The following values are all machine-learning estimates of the named functional's results, rather than calculations or measurements. Some random noise has been added.

Estimated DFT (r2SCAN) puts the work of separation for ReB$_{2}$(11$\bar{2}$0) coated with TiN(001), with P at 0.33 monolayer coverage at the boundary (remark: not checked against measurements) at 0.15 J m-2.
For the interfacial dopant segregation energy for a single N interstitial at the interface of WB (relaxed from COD 9008954) on Si(110) (remark: an idealized interface), the estimated DFT (r2SCAN) value is -0.9 eV.
Within estimated hybrid DFT (HSE06), the binding energy of the complex (isolated defects minus complex) for neutral defects for interstitial Cu next to interstitial Mn in HfO2 (Pca21) comes to 0.25 eV.
Based on estimated hybrid DFT (HSE06), the binding energy (positive if bound) for neutral pair from neutral constituents for a Zn–Ta defect pair (Zn(Ge)–Ta(i)) in Ge is estimated at 1.7 eV.
For the Mg_Si substitutional defect placed at the ScSi-on-Si(111) interface (remark: an idealized interface), the segregation energy (best interface site versus semiconductor bulk, negative values favour pile-up) expected from estimated DFT (r2SCAN) is -2.11 eV.
